Output of a DFT surrogate for known or invented materials (not first-principles results).

Task: estimate the ML-r2SCAN result for Er$_2$MnAl$_3$Ge$_2$Rh$_5$ in No. 127 (remark: 4f levels left out).
Answer: predicted E$_{gap}$ 0.00 eV

Q: What does ML-HSE06 + spin-orbit coupling give for the junction between Al$_{0.4375}$Ga$_{0.5625}$As$_{0.625}$P$_{0.375}$ and Ge, pseudomorphic on Al$_{0.8125}$Ga$_{0.1875}$As(110) (remark: this method failed a lab check)?
A: The VBO (Al$_{0.4375}$Ga$_{0.5625}$As$_{0.625}$P$_{0.375}$ − Ge) is -1.00 eV.

Task: estimate the ML-r2SCAN result for the (0001) facet of Zr$_{11}$C$_{12}$ in No. 166.
Answer: E$_{vac}$ − E$_F$ 5.31 eV

Q: What does an ML model of the study of adsorption in HSE06+D4 (starting from r2SCAN's structures) give for the (0 1 0) facet of AgSe$_2$ in No. 58?
A: The H* adsorption energy ΔE$_{ads}$ (hybrid DFT, HSE06+D4) is 0.20 eV.

Task: estimate the ML-r2SCAN+rVV10 with HSE06 band edges result for rhombohedral KNdTe$_2$(0001) grown on cubic InP(111)B, lattice match 2 (remark: 4f levels left out).
Answer: VBO (KNdTe$_2$ − InP) -0.13 eV

Task: estimate the ML-r2SCAN+rVV10 with HSE06 band edges result for rock-salt KI(100) grown on hexagonal Si$_3$N$_4$(0001).
Answer: VBO (KI − Si$_3$N$_4$) -1.06 eV

Task: estimate the ML-r2SCAN result for LiBeAsO$_4$ in No. 146.
Answer: total (electronic + ionic) dielectric constant 5.85

Task: estimate the ML-r2SCAN+rVV10 on a learned potential's paths result for S migration by the vacancy mechanism in CsBiS2 in P63/mmc (charge: -2, path: the easiest).
Answer: migration energy 0.73 eV

Q: What does ML-r2SCAN+rVV10 give for the (011) surface of Li3AlN2 in Ibam?
A: The ionisation energy is 3.40 eV.

Task: estimate the ML-r2SCAN+U+rVV10 result for Zn$_4$Fe$_3$Ni$_2$F$_{18}$ in No. 15.
Answer: effective hole mass 41 m_0

Task: estimate the ML-HSE06 result for Na$_2$ZnBr$_4$ in No. 62.
Answer: predicted E$_{gap}$ 5.08 eV

Q: What does ML-r2SCAN give for BaIr$_2$C in No. 123?
A: The elastic shear modulus is 49.0 GPa.

Q: What does ML-r2SCAN give for amorphous Si87Mg13 oxynitride with 26% N (remark: a learned potential made the glass)?
A: The predicted bandgap energy with band tails included is 3.72 eV.

Task: estimate the ML-r2SCAN+rVV10 result for YHgBS$_3$ in No. 2 (remark: without LO-TO splitting).
Answer: top zone-centre optical mode 915 cm⁻¹

Task: estimate the ML-r2SCAN result for the (10-11) facet of Hf$_5$Sb$_3$ in No. 193.
Answer: surface energy 1.19 J m⁻²

Task: estimate the ML-vdW-DF-cx result for ScMnInBiS$_2$N$_2$ in No. 193.
Answer: predicted E$_{gap}$ 0.00 eV

Task: estimate the ML-r2SCAN result for the (110) surface of NdTmSc2O6 in Pmc21 (remark: 4f levels left out).
Answer: ionisation energy 5.67 eV

Q: What does ML-r2SCAN give for a-As$_{0.12}$Sb$_{0.4}$Se$_{0.48}$ (remark: a learned potential made the glass)?
A: The static relative permittivity is 27.0.

Task: estimate the ML-r2SCAN result for the ZnS(110)–ScRh$_3$ interface.
Answer: interface energy E$_{int}$ -0.06 J m⁻²

Q: What does ML-HSE06 give for C$_{30}$H$_{37}$NO$_6$ in No. 1?
A: The ΔE$_f$ is -0.20 eV per atom.

Q: What does ML-r2SCAN+rVV10 give for CsReO4 in I41/a?
A: The bulk elastic modulus is 22.4 GPa.

Q: What does ML-r2SCAN with HSE06's shift give for a-Sb$_{0.08}$P$_{0.05}$Te$_{0.83}$S$_{0.04}$ (remark: a learned potential made the glass; this method failed a lab check)?
A: The predicted E$_{Tauc}$ is 0.48 eV.

Task: estimate the ML-HSE06 result for MgZrN$_2$ in No. 55.
Answer: predicted E$_{gap}$ 2.03 eV

Q: What does ML-r2SCAN give for the (0 0 1) facet of Co$_{18}$Ni$_3$Pt$_5$Rh$_{10}$ in No. 71?
A: The E$_{vac}$ − E$_F$ is 4.88 eV.